Estimates for ideal, clean interfaces

Crystal & Method & Remark & Result \\
\hline
titanium trialuminide (001) [I4/mmm]/tantalum phosphide (001) [I4$_{1}$md] interface & ML-predicted r2SCAN+rVV10 & - & work of separation (WoS) 4.46 J m⁻² \\
CoPt(100) [P4/mmm]/Ru$_{2}$Si(100) [Pnma] interface & ML-predicted r2SCAN+rVV10 & - & work of separation (WoS) 5.01 J m⁻² \\
OsAl$_{2}$(001) [I4/mmm]/zinc fluoride (100) [P4$_{2}$/mnm] interface & ML-predicted r2SCAN+rVV10 & - & work of separation (WoS) 2.11 J m⁻² \\
niobium diboride (0001) [P6/mmm]/lithium antimonide (111) [Fm$\bar{3}$m] interface & ML-predicted r2SCAN+rVV10 & this method failed a lab check: work of separation & work of separation (WoS) 1.65 J m⁻² \\
MgPd(100) [Pm$\bar{3}$m]/boron phosphide (110) [F$\bar{4}$3m] interface & ML-predicted r2SCAN+rVV10 & this method failed a lab check: work of separation & work of separation (WoS) 2.47 J m⁻² \\
Fm-3m InTe(100) on Pnma BaCl2(100) & ML-predicted r2SCAN+rVV10 & this method failed a lab check: work of separation & work of separation (WoS) 0.26 J m⁻² \\
Ni$_{5}$Ge$_{3}$(110) [C2]/diiron boride (101) [I4/mcm] interface & ML-predicted r2SCAN+rVV10 & - & work of separation (WoS) 3.72 J m⁻² \\
ZrRu(100) [Pm$\bar{3}$m]/Zr$_{2}$Ni(211) [I4/mcm] interface & ML-predicted r2SCAN+rVV10 & - & work of separation (WoS) 4.69 J m⁻² \\
zinc telluride (111)B [F$\bar{4}$3m]/indium phosphide (111)A [F$\bar{4}$3m] interface & ML-predicted r2SCAN+rVV10 & - & work of separation (WoS) 1.55 J m⁻² \\
tungsten carbide (10$\bar{1}$0) [P$\bar{6}$m2]/cobalt(111) [Fm$\bar{3}$m] interface & ML-predicted r2SCAN+rVV10 & - & work of separation (WoS) 5.05 J m⁻² \\
Sb$_{2}$Te(0001) [P$\bar{3}$m1]/beryllium(10$\bar{1}$0) [P6$_{3}$/mmc] interface & ML-predicted r2SCAN+rVV10 & - & work of separation (WoS) 0.94 J m⁻² \\
I4/mmm NbPd3(112) on P21/c MoO2(010) & ML-predicted r2SCAN+rVV10 & - & work of separation (WoS) 2.07 J m⁻² \\
NbAu$_{2}$(10$\bar{1}$0) [P6/mmm]/MgO$_{2}$H$_{2}$(0001) [P$\bar{3}$m1] interface & ML-predicted r2SCAN+rVV10 & this method failed a lab check: work of separation & work of separation (WoS) 0.95 J m⁻² \\
nickel monoboride (110) [Cmcm]/ZrPtGe(001) [Pnma] interface & ML-predicted r2SCAN+rVV10 & - & work of separation (WoS) 3.49 J m⁻² \\
SrVO$_{3}$(110) covered by titanium aluminide (101) & ML-predicted r2SCAN+rVV10 & this method has passed no lab check, and failed one on pairs that react & interfacial cleavage energy 2.34 J m⁻² \\
BaAg$_{2}$(011) [Imma]/FeNi$_{3}$(100) [Pm$\bar{3}$m] interface & ML-predicted r2SCAN+rVV10 & - & work of separation (WoS) 2.14 J m⁻² \\